Estimated by a model fitted to DFT

## PtTe2 (0001) on top of Ti3InN (100)
ML-estimated r2SCAN+rVV10 results
work of separation: 1.75 J/m²

## TiAl (101) on top of BiGaO3 (001)
ML-estimated r2SCAN+rVV10 results
remark: this method failed a lab check: work of separation
work of separation: 2.3 J/m²

## P63/mmc Tc(10-11) on P63/mmc Tb(10-10)
ML-estimated r2SCAN+rVV10 results
work of separation: 3.91 J/m²

## ZrH2 (101) on top of Ti (10-10)
ML-estimated r2SCAN+rVV10 results
work of separation: 3.19 J/m²

## ZrGe2 (010) on top of LaGa2 (0001)
ML-estimated r2SCAN+rVV10 results
work of separation: 3.01 J/m²

## V3S (110) on top of BaNbO3 (110)
ML-estimated r2SCAN+rVV10 results
work of separation: 1.69 J/m²

## BaSnF6 (10-10) on top of hexagonal CdSe (11-20)
ML-estimated r2SCAN+rVV10 results
work of separation: 0.36 J/m²

## Tc (0001) on top of Pt (100)
ML-estimated r2SCAN+rVV10 results
work of separation: 5.22 J/m²

## PtGe (011) on top of Ni3Se2 (10-11)
ML-estimated r2SCAN+rVV10 results
work of separation: 1.14 J/m²

## LaNi2 (111) on top of SnS (100)
ML-estimated r2SCAN+rVV10 results
remark: this method failed a lab check: work of separation
work of separation: 1.93 J/m²

## Y2Ti2O7 (110) on top of InP (110)
ML-estimated r2SCAN+rVV10 results
work of separation: 0.6 J/m²

## hexagonal ZnS (10-10) on top of KMgF3 (100)
ML-estimated r2SCAN+rVV10 results
work of separation: 0.46 J/m²

## MgRh2O4 (110) on top of ZnGa2O4 (110)
ML-estimated r2SCAN+rVV10 results
work of separation: 3.01 J/m²

## Ta2Si (101) on top of CaZn2As2 (10-11)
ML-estimated r2SCAN+rVV10 results
remark: this method failed a lab check: work of separation
work of separation: 1.97 J/m²

## Zr (0001) on top of Zn (0001)
ML-estimated r2SCAN+rVV10 results
work of separation: 2.83 J/m²

## SrMg2Bi2 (0001) on top of MgCl2 (0001)
ML-estimated r2SCAN+rVV10 results
work of separation: 0.18 J/m²

## P-62m TaN(11-20) on Im-3m W(100)
ML-estimated r2SCAN+rVV10 results
work of separation: 4.27 J/m²

## Ag2O3 (110) on top of ScAlN2 (010) [wurtzite (10-10)]
ML-estimated r2SCAN+rVV10 results
work of separation: 3.46 J/m²

## Ni (110) on top of Hf3AlN (001)
ML-estimated r2SCAN+rVV10 results
work of separation: 4.48 J/m²

## LiNbO2 (0001) on top of CaCO3 (0001)
ML-estimated r2SCAN+rVV10 results
work of separation: 0.76 J/m²

## I4/mmm VNi3(101) on I4/mmm Y2BiO2(103)
ML-estimated r2SCAN+rVV10 results
work of separation: 2.49 J/m²

## AuZn (110) on top of ScB12 (110)
ML-estimated r2SCAN+rVV10 results
work of separation: 2.52 J/m²

## Ta4N5 (100) on top of BaNb7O9 (001)
ML-estimated r2SCAN+rVV10 results
work of separation: 1.72 J/m²

## ThN (110) on top of AlN (11-20)
ML-estimated r2SCAN+rVV10 results
remark: this method failed a lab check: work of separation
work of separation: 1.68 J/m²